Machine-learning estimates, not calculations

compound & symmetry & system & theory & remark & result \\
\hline
monoclinic HfO2 & P21/c & B on Hf's site next to S on O's site & ML-HSE06 & - & binding energy (B$_{Hf}$[-1] + S$_{O}$[+4] -> (B$_{Hf}$-S$_{O}$)[+3], energy released on pairing) 4.79 eV \\
rhombohedral AlLaO$_3$ & R-3c, no. 167 & Be$_{Al}$-Fe$_{Al}$ associate & ML-estimated HSE06 & - & binding energy (Be$_{Al}$[0] + Fe$_{Al}$[+1] -> (Be$_{Al}$-Fe$_{Al}$)[+1], energy released on pairing) 0.42 eV \\
wurtzite AlN & - & complex of Zn on the Al site and a vanadium interstitial defect & ML-estimated HSE06 & - & binding energy (Zn$_{Al}$[-1] + vanadium$_{i}$[+2] -> (Zn$_{Al}$-vanadium$_{i}$)[+1], energy released on pairing) 1.57 eV \\
ZrHfO$_4$ & Pc, no. 7 & La$_{Zr}$-P$_{O}$ associate, alloy with ordered site occupancy & ML-HSE06 & - & binding energy (La$_{Zr}$[-1] + P$_{O}$[+3] -> (La$_{Zr}$-P$_{O}$)[+2], energy released on pairing) 0.92 eV \\
4H-SiC & P6$_3$mc, no. 186 & Ge$_{Si}$-H$_{i}$ associate & ML-predicted HSE06 & - & binding energy (n-type limit, E$_F$ = E$_c$, energy released on pairing) -0.02 eV \\
wurtzite BeO & - & F$_{O}$-Re$_{Be}$ associate & estimated HSE06 & shallow levels aren't counted & charge-state transition level (-1/-2) referenced to the VBM 7.67 eV \\
zinc-blende GaAs & F-43m, no. 216 & C$_{As}$-In$_{Ga}$ associate & ML-HSE06 & - & binding energy (neutral defects, energy released on pairing) 0.07 eV \\
wurtzite GaN & P6$_3$mc, no. 186 & C$_{Ga}$-Si$_{N}$ associate & ML-HSE06 & - & binding energy (E$_F$ = E$_v$ + E$_g$/2, energy released on pairing) 2.47 eV \\
alpha-Al$_2$O$_3$ & - & Ba$_{Al}$-Ge$_{Al}$ associate & ML-HSE06 & - & binding energy (Ba$_{Al}$[-1] + Ge$_{Al}$[-3] -> (Ba$_{Al}$-Ge$_{Al}$)[-4], energy released on pairing) -0.49 eV \\
α-quartz SiO$_2$ & - & Sb$_{Si}$-K$_{i}$ associate & surrogate HSE06 & - & binding energy (neutral defects, energy released on pairing) 4.46 eV \\
beta-Si$_3$N$_4$ & - & Sn$_{Si}$-Ta$_{Si}$ associate & ML-HSE06 & shallow levels aren't counted & charge-state transition level (-1/-2) referenced to the VBM 4.52 eV \\
monoclinic Ga$_2$O$_3$ & - & C$_{O}$-Mo$_{Ga}$ associate & ML-estimated HSE06 & - & binding energy (C$_{O}$[0] + Mo$_{Ga}$[0] -> (C$_{O}$-Mo$_{Ga}$)[0], energy released on pairing) 0.9 eV \\
bixbyite In$_2$O$_3$ & Ia-3, no. 206 & Ca$_{In}$-Cu$_{In}$ associate & estimated HSE06 & - & binding energy (Ca$_{In}$[0] + Cu$_{In}$[0] -> (Ca$_{In}$-Cu$_{In}$)[0], energy released on pairing) 0.85 eV \\
h-BN & - & Hf$_{B}$-N$_{B}$ associate & ML-estimated HSE06 & - & binding energy (n-type limit, E$_F$ = E$_c$, energy released on pairing) 2.19 eV \\